Machine-learning estimates, not calculations

* hafnon, HfSiO4, interstitial Nb atom with charge +3: estimated r2SCAN migration barrier 0.63 eV
* 2H-MoS2, P on S's site next to interstitial O: surrogate HSE06 neutral complex dissociation energy 0.44 eV
* InP (F-43m), Mn migration by the vacancy mechanism, zinc-blende, on In's site, paired with a vacancy of In, charge -2: ML-predicted r2SCAN migration energy 1.91 eV
* diamond cubic Si (#227), complex of vanadium at an interstitial site and a substitutional indium impurity: ML-estimated HSE06 association energy for E$_F$ at the VBM (> 0 is attractive) 0.98 eV
* beta-Ga2O3 (C2/m), Se on O's site next to interstitial Li: ML-estimated HSE06 (remark: shallow levels aren't counted) +3/+1 thermodynamic level below the CBM 3.02 eV
* LiTaO3 (R3c), 0 state of S on interstitial sites, rhombohedral: surrogate r2SCAN rate-limiting migration barrier 0.75 eV
* anatase TiO2, interstitial vanadium diffusion, 2+ charge state: ML-r2SCAN migration barrier 1.34 eV
* hexagonal La2O3, C_O-Cr_i pair: ML-HSE06 (remark: shallow levels aren't counted) thermodynamic 0/-1 level above the valence band 3.74 eV
* InGaZnO4 (P2/m), Mn on In's site next to Nb on In's site, an ordered alloy: estimated HSE06 equilibrium binding energy at the valence band's top -0.67 eV
* θ-Al2O3, Sc on Al's site next to interstitial Ni: ML-estimated HSE06 binding energy of the +1 complex 0.19 eV
* β-Si3N4, Nb on Si's site next to Si on N's site: ML-HSE06 (remark: shallow levels aren't counted) ε(-3/-4) referenced to the valence band edge 5.66 eV
* SiGe, ordered as zinc blende (the real alloy is random), one Sn atom in place of a host Ge atom with one Fe atom in an interstitial position as its nearest neighbour: ML-HSE06 (remark: shallow levels aren't counted) +1/0 thermodynamic level below the CBM 0.57 eV
* bulk 2H-WSe2, In_i in charge state +1: ML-r2SCAN long-range migration barrier 1.44 eV
* 4H-SiC, Al_C-Mg_Si pair: surrogate HSE06 (remark: shallow levels aren't counted) ε(0/-1) referenced to the valence band edge 1.45 eV
* wurtzite GaN, single Ca atom replacing Ga as a nearest neighbour of one Y atom in place of a host Ga atom: estimated HSE06 energy lowering upon pairing, Ca_Ga(-1) + Y_Ga(0) → Ca_Ga–Y_Ga(-1) -0.07 eV
* bixbyite Y2O3, substitutional B on the Y sublattice paired with interstitial H: ML-estimated HSE06 charge-conserving binding energy for B_Y(-2) + H_i(-1) → B_Y–H_i(-3) 0.27 eV
* MgO (Fm-3m), Sn-on-Mg substitution directly beside the Sr-on-Mg substitution: ML-HSE06 (remark: shallow levels aren't counted) ε(-1/-2) referenced to the valence band edge 6.49 eV
* rhombohedral LaAlO3 (R-3c), nearest-neighbor pair of titanium on the aluminum site and magnesium in place of one lanthanum atom: ML-predicted HSE06 (remark: shallow levels aren't counted) position of the 0/-1 level above the VBM 4.2 eV
* litharge-type SnO, +5 state of the interstitial Ta atom: ML-estimated HSE06 activation energy for migration 1.46 eV
* bixbyite In2O3 (Ia-3), nearest-neighbour pair of the Be interstitial and Hf on the In sublattice: surrogate HSE06 binding energy of the neutral pair -0.73 eV
* wurtzite BeO, interstitial Na paired with a single H interstitial at nearest-neighbour distance: estimated HSE06 binding energy of the +2 complex -0.66 eV
* diamond (carbon), complex formed by the F interstitial and the vanadium interstitial: ML-predicted HSE06 hybrid DFT (remark: shallow levels aren't counted) (+/0) thermodynamic transition level above the valence band edge 2.97 eV
* zinc-blende GaAs (F-43m), complex of a Cl_As substitution and scandium at a gallium site: surrogate HSE06 (remark: shallow levels aren't counted) +2/0 level relative to the VBM 0.92 eV
* wurtzite ZnO, Zn-site Y with an adjacent Zn vacancy [-1]: ML-predicted r2SCAN migration enthalpy 1.31 eV